# Approximate values from a learned model for materials that may not exist (not simulated directly)

With ML-r²SCAN+rVV10, we obtain for CsCu2ICl2 in P21/m a vibrational contribution to the free energy at 100 K of 10 meV per atom.